Surrogate-model predictions

{"formula": "hexagonal La2O3", "sg": "P-3m1, trigonal", "case": "C_i–Mn_i pair", "xc": "ML-hybrid DFT (HSE06)", "binding energy of the complex (energy released on pairing) for C_i[+4] + Mn_i[+2] → (C_i-Mn_i)[+6] [eV]": -0.8}
{"formula": "zinc-blende GaP", "sg": "F-43m, cubic", "case": "pair made of a N interstitial and a vanadium interstitial", "xc": "ML-predicted hybrid DFT (HSE06)", "remark": "shallow levels aren't counted", "ε(0/+1) − Ev [eV]": 0.96}
{"formula": "Ge-I", "case": "C_i–K_i pair", "xc": "ML-estimated hybrid DFT (HSE06)", "binding energy of the complex (energy released on pairing) for C_i[0] + K_i[+1] → (C_i-K_i)[+1] [eV]": 0.64}
{"formula": "4H-SiC", "case": "As_Si–Ta_C pair", "xc": "ML-hybrid DFT (HSE06)", "binding energy of the complex (energy released on pairing) for neutral pair from neutral constituents [eV]": 1.53}
{"formula": "monoclinic ZrO2", "case": "Nb_Zr–Cl_i pair", "xc": "ML-predicted hybrid DFT (HSE06)", "remark": "shallow levels aren't counted", "ε(+1/+2) − Ev [eV]": 2.17}
{"formula": "2H-MoS2", "sg": "P63/mmc", "case": "P on S's site next to Zn on Mo's site", "xc": "estimated hybrid DFT (HSE06)", "binding energy of the complex (energy released on pairing) for P_S[−1] + Zn_Mo[0] → (P_S-Zn_Mo)[−1] [eV]": 0.92}
{"formula": "ferroelectric orthorhombic HfO2", "case": "F_O–Sn_Hf pair", "xc": "estimated hybrid DFT (HSE06)", "binding energy of the complex (energy released on pairing) for F_O[+1] + Sn_Hf[0] → (F_O-Sn_Hf)[+1] [eV]": 0.13}
{"formula": "InGaAs2", "sg": "P-4m2", "case": "Sn migration by the interstitial mechanism, ordered zinc-blende, charge 0", "xc": "estimated DFT (r2SCAN)", "migration barrier [eV]": 0.64}
{"formula": "wurtzite ZnO", "case": "Li_i–N_i pair", "xc": "surrogate hybrid DFT (HSE06)", "binding energy of the complex (energy released on pairing) for Li_i[+1] + N_i[−1] → (Li_i-N_i)[0] [eV]": 1.15}
{"formula": "bixbyite In2O3", "case": "C_In–C_O pair", "xc": "ML-estimated hybrid DFT (HSE06)", "binding energy of the complex (energy released on pairing) for Fermi level at the host's own trapped hole's level [eV]": 0.41}
{"formula": "β-Ga2O3", "sg": "C2/m, monoclinic", "case": "pair made of interstitial O and a vanadium interstitial", "xc": "surrogate hybrid DFT (HSE06)", "binding energy of the complex (energy released on pairing) for O_i[−2] + vanadium_i[+1] → (O_i-vanadium_i)[−1] [eV]": 1.67}
{"formula": "cubic diamond (C)", "case": "V_C–Mn_i pair", "xc": "ML-predicted hybrid DFT (HSE06)", "binding energy of the complex (energy released on pairing) for V_C[0] + Mn_i[+2] → (V_C-Mn_i)[+2] [eV]": 5.93}
{"formula": "hexagonal BN", "case": "B_N–F_N pair", "xc": "ML-predicted hybrid DFT (HSE06)", "binding energy of the complex (energy released on pairing) for neutral pair from neutral constituents [eV]": 2.7}
{"formula": "anatase (TiO2)", "case": "N_O–Zr_Ti pair", "xc": "surrogate hybrid DFT (HSE06)", "binding energy of the complex (energy released on pairing) for neutral pair from neutral constituents [eV]": -0.13}
{"formula": "ZrHfO4", "sg": "Pc, monoclinic", "case": "N_O–Li_i pair, alloy in an ordered configuration", "xc": "ML-hybrid DFT (HSE06)", "binding energy of the complex (energy released on pairing) for N_O[+1] + Li_i[+1] → (N_O-Li_i)[+2] [eV]": 0.06}
{"formula": "cuprite Cu2O", "case": "interstitial Co diffusion, singly positive", "xc": "estimated DFT (r2SCAN)", "migration barrier [eV]": 0.64}
{"formula": "quartz-type GeO2", "case": "La_Ge–Se_O pair", "xc": "estimated hybrid DFT (HSE06)", "remark": "shallow levels aren't counted", "ε(0/+1) − Ev [eV]": 2.4}
{"formula": "rutile SnO2", "sg": "P42/mnm", "case": "Li on Sn's site next to interstitial Na", "xc": "estimated hybrid DFT (HSE06)", "binding energy of the complex (energy released on pairing) for Li_Sn[−1] + Na_i[+1] → (Li_Sn-Na_i)[0] [eV]": 1.25}
{"formula": "alpha-Al2O3", "case": "Ga_Al–W_Al pair", "xc": "ML-hybrid DFT (HSE06)", "binding energy of the complex (energy released on pairing) for Ga_Al[−2] + W_Al[−2] → (Ga_Al-W_Al)[−4] [eV]": -0.47}
{"formula": "beta-Si3N4", "case": "Lu_Si–P_Si pair", "xc": "ML-hybrid DFT (HSE06)", "remark": "shallow levels aren't counted", "ε(0/+1) − Ev [eV]": 0.39}
{"formula": "sinoite (Si2N2O)", "case": "As_N–B_Si pair", "xc": "ML-predicted hybrid DFT (HSE06)", "binding energy of the complex (energy released on pairing) for As_N[+1] + B_Si[−1] → (As_N-B_Si)[0] [eV]": 2.16}
{"formula": "diamond cubic Si", "sg": "Fd-3m", "case": "Sb on Si's site next to interstitial Cr", "xc": "estimated hybrid DFT (HSE06)", "binding energy of the complex (energy released on pairing) for EF at midgap [eV]": -0.36}
{"formula": "InGaZnO4", "sg": "P2/m", "case": "Na on Zn's site next to a vacancy of In, an ordered alloy", "xc": "ML-hybrid DFT (HSE06)", "binding energy of the complex (energy released on pairing) for Na_Zn[−1] + V_In[0] → (Na_Zn-V_In)[−1] [eV]": 0.47}
{"formula": "low quartz (SiO2)", "case": "S_O–Zn_Si pair", "xc": "estimated hybrid DFT (HSE06)", "remark": "shallow levels aren't counted", "ε(0/+1) − Ev [eV]": 2.26}